# Estimates from a network trained on simulations

crystal  symmetry  method  hole mass [m_e]
trigonal PbGd2I2  P-3m1, No. 164  ML-r2SCAN+rVV10  0.97